Estimates for ideal, clean interfaces

{"compound": "Zn3Mo2O9(001) on Ag2BaSnS4(010)", "method": "ML-r2SCAN+rVV10", "ideal work of separation [J/m²]": 1.02}
{"compound": "P4/nmm TaMoN(001) on Pm-3m YAg(110)", "method": "ML-r2SCAN+rVV10", "ideal work of separation [J/m²]": 1.97}
{"compound": "Mn2Au(001) on cubic C(110)", "method": "ML-r2SCAN+rVV10", "remark": "this method failed a lab check: work of separation", "ideal work of separation [J/m²]": 4.04}
{"compound": "C2/m Sb2AsS2(20-1) on P4mm BaTiO3(110)", "method": "ML-r2SCAN+rVV10", "ideal work of separation [J/m²]": 0.5}
{"compound": "ZrTe(11-20) on Cu2ZnGeSe4(101)", "method": "ML-r2SCAN+rVV10", "remark": "this method failed a lab check: work of separation", "ideal work of separation [J/m²]": 1.38}
{"compound": "C49-type HfSi2(101)/Ce(001) interface", "method": "ML-r2SCAN+rVV10", "remark": "this method has passed no lab check, and failed one on pairs that react", "ideal work of separation [J/m²]": 2.92}
{"compound": "FePt(101) on ZrSi2(010)", "method": "ML-r2SCAN+rVV10", "ideal work of separation [J/m²]": 3.97}
{"compound": "Rh2P(110) on ZnIn2Se4(001)", "method": "ML-r2SCAN+rVV10", "remark": "this method failed a lab check: work of separation", "ideal work of separation [J/m²]": 1.5}
{"compound": "Ag(111) on ZrSi2(010)", "method": "ML-r2SCAN+rVV10", "ideal work of separation [J/m²]": 2.39}
{"compound": "Pm-3m FeRh(100) on P21/m ZrSe3(001)", "method": "ML-r2SCAN+rVV10", "remark": "this method failed a lab check: work of separation", "ideal work of separation [J/m²]": 2.14}
{"compound": "TiSi2(111) [Fddd] on Pd(110)", "method": "ML-r2SCAN+rVV10", "ideal work of separation [J/m²]": 4.63}
{"compound": "BaZnOS(010) on RbLuSe2(10-14)", "method": "ML-r2SCAN+rVV10", "ideal work of separation [J/m²]": 0.52}
{"compound": "Fm-3m Th(111) on F-43m YNiBi(110)", "method": "ML-r2SCAN+rVV10", "remark": "this method failed a lab check: work of separation", "ideal work of separation [J/m²]": 2.16}
{"compound": "YbIn(111) on GdAlO3(110)", "method": "ML-r2SCAN+rVV10", "remark": "this method failed a lab check: work of separation", "ideal work of separation [J/m²]": 1.32}
{"compound": "HfIr3(111) on PdCoO2(0001)", "method": "ML-r2SCAN+rVV10", "ideal work of separation [J/m²]": 5.5}
{"compound": "HoS(100) on BaF2(111)", "method": "ML-r2SCAN+rVV10", "remark": "this method failed a lab check: work of separation", "ideal work of separation [J/m²]": 0.84}
{"compound": "K(111) on Y2BiO2(001)", "method": "ML-r2SCAN+rVV10", "ideal work of separation [J/m²]": 1.29}
{"compound": "Fm-3m Th(111) on P42/mnm SnO2(100)", "method": "ML-r2SCAN+rVV10", "remark": "this method failed a lab check: work of separation", "ideal work of separation [J/m²]": 5}
{"compound": "Mo3B2(110) on NbAu2(10-10)", "method": "ML-r2SCAN+rVV10", "ideal work of separation [J/m²]": 5.67}
{"compound": "Pd3S(001) on YIr2(110)", "method": "ML-r2SCAN+rVV10", "ideal work of separation [J/m²]": 3.96}
{"compound": "Co2FeAl(110) on BaAg2(011)", "method": "ML-r2SCAN+rVV10", "ideal work of separation [J/m²]": 1.91}
{"compound": "Pnma SrCaSn(001) on P63/mmc MoSe2(0001)", "method": "ML-r2SCAN+rVV10", "ideal work of separation [J/m²]": 0.64}
{"compound": "Nb2B3(010) on SrO(100)", "method": "ML-r2SCAN+rVV10", "remark": "this method failed a lab check: work of separation", "ideal work of separation [J/m²]": 0.87}
{"compound": "Mo2C(101) on Pb(111)", "method": "ML-r2SCAN+rVV10", "ideal work of separation [J/m²]": 2.37}
{"compound": "NiB(010) on SrHg(100)", "method": "ML-r2SCAN+rVV10", "ideal work of separation [J/m²]": 2.08}
{"compound": "RbMnF3(100) on Sr3As4(110)", "method": "ML-r2SCAN+rVV10", "ideal work of separation [J/m²]": 0.96}
{"compound": "Hf2Ge(101) on LiTaO3(11-20)", "method": "ML-r2SCAN+rVV10", "remark": "this method failed a lab check: work of separation", "ideal work of separation [J/m²]": 1.9}
{"compound": "Pt2Si(101) on NbB2(0001)", "method": "ML-r2SCAN+rVV10", "ideal work of separation [J/m²]": 4.2}
{"compound": "Os(0001) on CrSb(0001)", "method": "ML-r2SCAN+rVV10", "ideal work of separation [J/m²]": 3.27}
{"compound": "HfRu(100) on HfSi2(001)", "method": "ML-r2SCAN+rVV10", "ideal work of separation [J/m²]": 4.4}
{"compound": "ZnO(11-20) on BaZnO2(0001)", "method": "ML-r2SCAN+rVV10", "ideal work of separation [J/m²]": 1.31}
{"compound": "AuZn(100) on TaON(11-1)", "method": "ML-r2SCAN+rVV10", "remark": "this method failed a lab check: work of separation", "ideal work of separation [J/m²]": 1.52}